formula & method & remark & result \\
\hline
Sb$_{11}$As$_5$Ge$_2$S$_{82}$ glass & ML-DFT-HSE06 & a learned potential made the glass & predicted band gap E$_g$ excluding band-tail states 2.49 eV \\
amorphous Y49As48Mg3 oxynitride with 23% N & ML-DFT-r2SCAN & a learned potential made the glass & predicted energy gap including band tails 3.04 eV \\